crystal & space group & method & mean electron effective mass [m_e] \\
\hline
Al3VO7 & R3m & ML-DFT (r2SCAN) & 13.6 \\
HfMgK$_{2}$S$_{4}$ & P2/m, #10 & ML-DFT (r2SCAN) & 0.62 \\
C$_{15}$H$_{13}$N$_{3}$O$_{4}$ & P2$_{1}$, #4 & ML-r2SCAN+rVV10 & 9.6 \\
HfSn3O8 & P2/c & ML-DFT (r2SCAN) & 0.31 \\
InZrTaO6 & P-31c & ML-DFT (r2SCAN) & 0.78 \\
BiFeAg$_{2}$O$_{4}$ & P$\bar{3}$m1, #164 & ML-r2SCAN+U & 1.10 \\
ScHgCl$_{3}$ & R$\bar{3}$, #148 & ML-r2SCAN+rVV10 & 4.0 \\
AuCuInLi$_{3}$Ba$_{2}$O$_{7}$ & P2$_{1}$/c, #14 & ML-DFT (r2SCAN) & 2.18 \\
MgLi$_{2}$O$_{3}$ & Cmc2$_{1}$, #36 & ML-DFT (r2SCAN) & 1.10 \\
MnCaSrTeO$_{6}$ & F$\bar{4}$3m, #216 & ML-r2SCAN+U & 0.39 \\
Zn$_{2}$CdTe$_{2}$S & Cmc2$_{1}$, #36 & ML-r2SCAN+rVV10 & 0.139 \\
BaCa2MgWO9 & P21/c & ML-DFT (r2SCAN) & 2.26 \\
monoclinic C14H14AgN5O3 & #12 & ML-r2SCAN+rVV10 & 4.6 \\
Sn$_{8}$Ba$_{7}$Te$_{7}$S$_{10}$ & P6$_{3}$/mmc, #194 & ML-r2SCAN+rVV10 & 0.57 \\
Cs2PuH2Cl4 & C2/m & ML-r2SCAN+rVV10 & 25.3 \\
Bi$_{3}$Zn$_{2}$MgSr$_{3}$F$_{3}$ & P2$_{1}$/c, #14 & ML-r2SCAN+rVV10 & 0.221 \\